Q: What does ML-r²SCAN+rVV10 give for the NbB(010)–CuZn(110) interface (remark: this method failed a lab check)?
A: The work of interfacial separation per unit area is 3.64 J m-2.

Q: What does ML-r²SCAN+rVV10 give for the PtSi(011)–CuAu(101) interface (remark: this method failed a lab check)?
A: The work of interfacial separation per unit area is 2.41 J m-2.

Task: estimate the ML-r²SCAN+rVV10 result for CuPd(110) on Ta-ended Ta2N(10−11) (ε-Fe2N structure) (remark: this method failed a lab check).
Answer: work of interfacial separation per unit area 4.59 J m-2

Task: estimate the ML-r²SCAN+rVV10 result for the CaCO3(10−14)–CuZn(110) interface (remark: this method failed a lab check).
Answer: work of interfacial separation per unit area 0.52 J m-2

Task: estimate the ML-r²SCAN+rVV10 result for the SrO(110)–Ca(001) interface (remark: this method failed a lab check).
Answer: work of interfacial separation per unit area 1.33 J m-2

Q: What does ML-r²SCAN+rVV10 give for the MoC(10−10)–RuAl(110) interface (remark: this method failed a lab check)?
A: The work of interfacial separation per unit area is 4.86 J m-2.

Q: What does ML-r²SCAN+rVV10 give for the TiO2-terminated BaTiO3(001)–CuZn(110) interface (remark: this method failed a lab check)?
A: The work of interfacial separation per unit area is 1.09 J m-2.

Q: What does ML-r²SCAN+rVV10 give for Hf(0001) on NiSi(011) (MnP structure) (remark: this method failed a lab check)?
A: The work of interfacial separation per unit area is 4.04 J m-2.

Q: What does ML-r²SCAN+rVV10 give for the BaO-terminated BaSnO3(001)–Pt3Sn(111) interface (remark: this method failed a lab check)?
A: The work of interfacial separation per unit area is 0.87 J m-2.

Task: estimate the ML-r²SCAN+rVV10 result for the LaOCl(001)–Ta(110) interface (remark: this method failed a lab check).
Answer: work of interfacial separation per unit area 0.66 J m-2

Task: estimate the ML-r²SCAN+rVV10 result for the LaInO3(100)–Mo(110) interface (remark: this method failed a lab check).
Answer: work of interfacial separation per unit area 2.73 J m-2

Q: What does ML-r²SCAN+rVV10 give for the B-terminated NbB2(0001)–Cr(110) interface (remark: this method failed a lab check)?
A: The work of interfacial separation per unit area is 5.00 J m-2.

Task: estimate the ML-r²SCAN+rVV10 result for Bi(0001) on Li-ended LiAlO2(101) (γ-LiAlO2 structure) (remark: this method failed a lab check).
Answer: work of interfacial separation per unit area 0.25 J m-2

Q: What does ML-r²SCAN+rVV10 give for the Sr-terminated SrSnO3(010)–Mo(110) interface (remark: this method failed a lab check)?
A: The work of interfacial separation per unit area is 1.14 J m-2.

Q: What does ML-r²SCAN+rVV10 give for the Ca-terminated CaSnO3(010)–CoAl(110) interface (remark: this method failed a lab check)?
A: The work of interfacial separation per unit area is 1.12 J m-2.

Q: What does ML-r²SCAN+rVV10 give for Ru(0001) on Ta3N5(110) (pseudobrookite structure) (remark: this method failed a lab check)?
A: The work of interfacial separation per unit area is 2.34 J m-2.

Q: What does ML-r²SCAN+rVV10 give for the La-terminated La2SiO5(010)–Tl(0001) interface (remark: this method failed a lab check)?
A: The work of interfacial separation per unit area is 0.51 J m-2.

Q: What does ML-r²SCAN+rVV10 give for the LaScO3(100)–Ca(111) interface (remark: this method failed a lab check)?
A: The work of interfacial separation per unit area is 1.20 J m-2.

Q: What does ML-r²SCAN+rVV10 give for Ir(111) on TiAl-ended Ti3AlC(001) (antiperovskite structure) (remark: this method failed a lab check)?
A: The work of interfacial separation per unit area is 4.90 J m-2.

Task: estimate the ML-r²SCAN+rVV10 result for the Ta-terminated tungsten carbide-type TaN(10−12)–AgMg(110) interface (remark: this method failed a lab check).
Answer: work of interfacial separation per unit area 2.69 J m-2

Q: What does ML-r²SCAN+rVV10 give for the TaN-terminated ε-TaN-type TaN(11−21)–Rh(111) interface (remark: this method failed a lab check)?
A: The work of interfacial separation per unit area is 3.96 J m-2.

Task: estimate the ML-r²SCAN+rVV10 result for the HfSi(210)–Pb(001) interface (remark: this method failed a lab check).
Answer: work of interfacial separation per unit area 1.26 J m-2

Task: estimate the ML-r²SCAN+rVV10 result for the NiSi2(110)–K(110) interface (remark: this method failed a lab check).
Answer: work of interfacial separation per unit area 1.21 J m-2

Q: What does ML-r²SCAN+rVV10 give for the WSi2(101)–Cr(110) interface (remark: this method failed a lab check)?
A: The work of interfacial separation per unit area is 4.17 J m-2.

Q: What does ML-r²SCAN+rVV10 give for the MgWO4(−111)–Pb(111) interface (remark: this method failed a lab check)?
A: The work of interfacial separation per unit area is 0.34 J m-2.

Task: estimate the ML-r²SCAN+rVV10 result for Ni(111) on NaCl(001) (rock salt structure) (remark: this method failed a lab check).
Answer: work of interfacial separation per unit area 0.47 J m-2

Task: estimate the ML-r²SCAN+rVV10 result for the HfGeO4(001)–AgMg(110) interface (remark: this method failed a lab check).
Answer: work of interfacial separation per unit area 1.23 J m-2

Task: estimate the ML-r²SCAN+rVV10 result for the rock salt-type TaN(001)–Pd(001) interface (remark: this method failed a lab check).
Answer: work of interfacial separation per unit area 3.72 J m-2

Q: What does ML-r²SCAN+rVV10 give for the CaSnO3(001)–W(110) interface (remark: this method failed a lab check)?
A: The work of interfacial separation per unit area is 3.27 J m-2.

Q: What does ML-r²SCAN+rVV10 give for K(110) on B-ended NbB2(0001) (aluminium diboride structure) (remark: this method failed a lab check)?
A: The work of interfacial separation per unit area is 1.72 J m-2.

Q: What does ML-r²SCAN+rVV10 give for Os(0001) on Mg2SiO4(100) (olivine structure) (remark: this method failed a lab check)?
A: The work of interfacial separation per unit area is 1.01 J m-2.

Q: What does ML-r²SCAN+rVV10 give for the layered boron nitride-type BN(0001)–K(110) interface (remark: this method failed a lab check)?
A: The work of interfacial separation per unit area is 0.19 J m-2.